At the ML model of the study of adsorption in HSE06+D4 (starting from r2SCAN+rVV10's structures) level, the (101) surface of BeP2 (space group I41/a) shows an O adsorption energy (HSE06+D4) of -0.58 eV.
According to ML-r2SCAN+rVV10 with HSE06 band edges, Fm-3m Ar(100) on C2/m Ga2O3(100) has a ΔE_v (Ar relative to Ga2O3) of -3.08 eV.
At the ML-r2SCAN meta-GGA level, a largely disordered La3Hf gate on a-HfO2 (remark: a learned potential made the glass; this method failed a lab check) shows an effective work function of the metal on the dielectric of 3.33 eV.
At the ML-r2SCAN+rVV10 level, Ga10Cu5Sn2Te10As3 (space group I222, No. 23) shows an effective hole mass of 0.46 m_0.
According to ML-r2SCAN with HSE06 band edges, N on Se's site in LiGeSe2 (space group P-1) (remark: further charges may be stable) has a (0/1−) charge transition level above the VBM of 0.64 eV.
At the ML-r2SCAN meta-GGA level, amorphous As0.45Ge0.41Hf0.14 (remark: a learned potential made the glass) shows a total dielectric constant (electronic + ionic) of 21.3.
According to ML-HSE06 hybrid DFT, a Cr-on-Cu substitution (CrCu) in C3H3Cu3I3N3 (space group Pnma, No. 62) (remark: further charges may be stable) has a (1+/0) charge transition level above the VBM of 1.13 eV.
At the ML-PBEsol+U level, YZnRuO6 (space group P-4m2, No. 115) shows a total (electronic + ionic) dielectric constant of 34.1.
At the ML-r2SCAN+rVV10 level, a (111) slab of YbNdZn7In2Te9S3 (space group Amm2, No. 38) shows a surface energy σ of 0.54 J/m².
At the ML-r2SCAN meta-GGA level, Fr3(B12H12)F (space group P-1, No. 2) shows an electronic dielectric constant of 2.73.
At the ML-r2SCAN meta-GGA level, dilute-limit Al incorporation in body-centered cubic ruthenium metal shows a dissolution energy from the elemental solute of -1.14 eV.
According to ML-r2SCAN+rVV10, rhombohedral Bi3Se4(0001)/monoclinic HfZrO4(001) [ferroelectric hafnia (100)] (remark: this method failed a lab check) has a work of separation of 0.37 J/m².